Surrogate-model predictions

orthorhombic Zn2SnO4 (010) [spinel (110)] on top of tetragonal AlInAs2 (100) [zincblende (110)] by ML-predicted r2SCAN+rVV10 → W_sep 2.37 J/m²
F-43m AlSb(110) on Fm-3m SrO(100) by ML-predicted r2SCAN+rVV10 → W_sep 0.68 J/m²
F-43m YNiSb(110) on Fm-3m PrN(100) by ML-predicted r2SCAN+rVV10 → W_sep 1.25 J/m²
double perovskite Ca3WO6 (010) on top of cubic Li2S (110) by ML-predicted r2SCAN+rVV10 → W_sep 1.25 J/m²
face-centered cubic Pd (111) on top of trigonal ZrSe2 (0001) by ML-predicted r2SCAN+rVV10 (remark: this method failed a lab check: work of separation) → W_sep 1.36 J/m²
P-6m2 TaN(11-20) on I-42d CuGaTe2(103) by ML-predicted r2SCAN+rVV10 (remark: this method failed a lab check: work of separation) → W_sep 1.9 J/m²
cubic antiperovskite Na3OCl (100) on top of zircon-type HfSiO4 (100) by ML-predicted r2SCAN+rVV10 → W_sep 1.21 J/m²
perovskite Ti3AlN (110) on top of orthorhombic InS (100) by ML-predicted r2SCAN+rVV10 (remark: this method failed a lab check: work of separation) → W_sep 3.08 J/m²
cubic Laves phase LuIr2 (110) on top of monoclinic BiSe2 (100) by ML-predicted r2SCAN+rVV10 (remark: this method failed a lab check: work of separation) → W_sep 2.75 J/m²
cubic LaTe (100) on top of hexagonal LaZn5 (0001) by ML-predicted r2SCAN+rVV10 → W_sep 1.47 J/m²
rhombohedral PtTe (0001) on top of cubic LaSb (100) by ML-predicted r2SCAN+rVV10 → W_sep 0.73 J/m²
Fd-3m Ti2C(111) on P63/mmc AlTi4N3(0001) by ML-predicted r2SCAN+rVV10 → W_sep 5.82 J/m²